ML estimates for materials that may not exist (not simulated directly)

[ML-DFT-r2SCAN] Ti6Al2Ge (space group P-62m): largest intraband plasma frequency = 3.61 eV
[ML-r²SCAN shifted to the HSE06 gap] Nd2GaO3N (space group I4mm) (remark: 4f levels left out): estimated E_onset − Eg = 0.819 eV
[ML-r²SCAN+rVV10] WMo3Te4P4 (space group P-6m2): colour parameter L* = 72.9
[ML-r²SCAN+U] Sr2CoTiO6 (space group Fm-3m): maximum spin moment within an atomic sphere = 0.97 Bohr magnetons